# Values estimated by a neural network for real and hypothetical materials (not simulated directly)

ML-r2SCAN with HSE06 band edges gives RhSn<sub>2</sub> on top of N-terminated diamond(001) (remark: this method failed a lab check) an E<sub>c</sub> − E<sub>F</sub> at the interface of 3.33 eV.